Formula & Space group & Theory & Remark & Result \\
\hline
Ag$_{3}$Pt/SiO$_{2}$ gate stack & - & ML-DFT-r2SCAN & a learned potential made the glass; this method failed a lab check & EWF 4.05 eV \\
K6AgF12 & C2 & ML-DFT-r2SCAN & - & low-frequency dielectric constant 6.07 \\
Cr (110) on MoN (10−11) & - & ML-r²SCAN+rVV10 & this method failed a lab check & ideal work of separation 4.09 J/m² \\
Cu2MnGeSe2S2 & Fmm2 & ML-DFT-r2SCAN & without LO-TO splitting & highest phonon wavenumber at q = 0 (without LO–TO splitting) 338 cm^-1 \\
cubic Cs$_{3}$SbTe$_{3}$ & P2$_{1}$3 & ML-DFT-HSE06 & - & predicted E$_{gap}$ 2.47 eV \\
hexagonal Hf$_{3}$AlC$_{2}$ & P6$_{3}$/mmc & ML-DFT-r2SCAN & - & room-temperature resistivity 19.8 μΩ·cm \\
Mg5LaAlHf3Ge2O18 & P3 & ML-DFT-r2SCAN & - & clamped-ion dielectric permittivity ε(∞) 3.76 \\
orthorhombic K$_{2}$CoO$_{3}$ & Cmce & ML-DFT-r2SCAN & - & r2SCAN high-frequency relative permittivity 3.89 \\